Approximate values from a learned model:

ML-HSE06 with spin–orbit coupling run on InGaN (18.75% In)/InGaN (12.5% In) heterojunction on a (10−10) Al0.25Ga0.75N substrate (remark: this method failed a lab check) finished: barrier height for holes going from the first layer to the second layer = 0.06 eV
ML-DFT (r2SCAN) run on Na3Ta3O14P2 [No. 14] finished: hole effective mass m_p* = 7.6 m₀
ML-RPBE run on ZnGeP2 [I-42d], (110) surface finished: RPBE ΔE_ads(*N) = 1.00 eV
ML-HSE06 with spin–orbit coupling run on Si0.34375Ge0.65625/Si0.375Ge0.625 on Si(110) (remark: this method failed a lab check) finished: barrier height for electrons going from the first layer to the second layer = 0.00 eV
ML-r2SCAN+U run on Pt2AlNbO6 [R3] (remark: without LO-TO splitting) finished: maximum zone-center phonon frequency (no LO-TO splitting) = 776 cm-1
ML-DFT (r2SCAN) run on Al3AgRh2Hf3 [No. 189] finished: G-modulus = 70 GPa
ML-r2SCAN+rVV10 run on Ir2Ni2InSe8 [No. 216] finished: bare plasma frequency ω_pl = 1.44 eV
ML-DFT (r2SCAN) run on PtBi (platinum monobismuthide) [No. 194], (21-30) surface finished: workfunction = 4.31 eV
ML-r2SCAN+rVV10 run on Ba3MgNb2O9 (01-11) [P-3m1] with an As2Te3 (001) [C2/m] overlayer (remark: this method failed a lab check) finished: work of separation = 0.52 J m-2
ML-DFT (r2SCAN) run on PtZn6O8(120) surface [No. 63] finished: surface energy = 1.18 J m-2
ML-DFT (r2SCAN) run on TiNaKF6 [No. 2] finished: average electron effective mass = 47 m₀
ML-r2SCAN with HSE06 band edges run on Ta5B6/InP (100) (remark: this method failed a lab check) finished: Φ_Bn = 0.43 eV